A fitted model's guesses for possibly hypothetical materials (not first-principles results).

[ML-r2SCAN+rVV10 with HSE06 band edges] Rh(001) on YAlO3(001) (orthorhombic perovskite structure): electron barrier height = 3.89 eV
[ML-r2SCAN+rVV10 with HSE06 band edges] Pt(111) bonded to fluorite-type PbF₂(110): electron barrier height = 3.34 eV
[ML-r2SCAN+rVV10 with HSE06 band edges] Cd(0001) bonded to rock salt-type LiF(001): electron barrier height = 5.93 eV
[ML-r2SCAN+rVV10 with HSE06 band edges] Co(0001) bonded to TiO₂(101) (rutile type): electron barrier height = 0.54 eV
[ML-r2SCAN+rVV10 with HSE06 band edges] Ir(001) bonded to thortveitite-type Sc₂Si₂O₇(111): electron barrier height = 2.72 eV
[ML-r2SCAN+rVV10 with HSE06 band edges] Rh(001) on BaO(110) (rock salt structure): electron barrier height = 1.01 eV
[ML-r2SCAN+rVV10 with HSE06 band edges] Na(110) bonded to orthorhombic perovskite-type NaTaO₃(001): electron barrier height = -0.21 eV
[ML-r2SCAN+rVV10 with HSE06 band edges] Pd(001) bonded to ilmenite-type MgTiO₃(0001): electron barrier height = 2.52 eV